Estimates, from a fitted model

Columns: ML-estimated bulk modulus B [GPa]; ML-estimated ΔH_f [eV/at.]
SmAlSe3 | 56 -1.64
In2Ti2O7 | 207 -2.65
TlCu2F5 | 34.2 -1.83
titanium cobalt nitride (Ti<sub>2</sub>CoN) | 201 -1.08
Cs<sub>3</sub>CaB<sub>5</sub>H<sub>20</sub> | 14.6 -0.38
sodium zirconium aluminum oxide (NaZr<sub>2</sub>AlO<sub>6</sub>) | 153 -3.44
gadolinium silver sulfide (Gd<sub>2</sub>Ag<sub>4</sub>S<sub>5</sub>) | 62 -1.13
ScI2 | 21.0 -1.33
V(Cr<sub>3</sub>O<sub>4</sub>)<sub>2</sub> | 165 -2.14
Si<sub>6</sub>As | 81 -0.06
GeBi<sub>2</sub>Se<sub>4</sub> | 44.0 -0.34
Li<sub>0.66</sub>CoO<sub>1.6</sub>N<sub>0.4</sub> | 84 -1.31
cesium lanthanum bromide (Cs<sub>2</sub>LaBr<sub>5</sub>) | 14.5 -2.24
Fe2S3 | 62 -0.54
rubidium copper fluoride (RbCuF<sub>4</sub>) | 30.8 -2.18
CaEr2In2Pt2 | 91 -0.95
titanium boride (Ti<sub>0.7</sub>B<sub>1.3</sub>) | 250 -1.12
titanium platinum carbide (Ti<sub>0.96</sub>Pt<sub>0.04</sub>C) | 246 -0.96
NbIr2 | 313 -0.49
LiDySn | 58 -0.71
lithium ruthenium fluoride (LiRuF<sub>4</sub>) | 62 -2.30
Ba<sub>3</sub>MoNb<sub>0.6</sub>Sb<sub>0.4</sub>O<sub>8.5</sub> | 69 -2.82
europium palladium phosphide (EuPdP<sub>3</sub>) | 85 -0.88
Sr<sub>2</sub>LiEuMgSb<sub>3</sub> | 35.4 -1.06